Ca2 Co1 La6 Ru1 in P4mm, #99 by ML-DFT-r2SCAN => shear modulus 15 GPa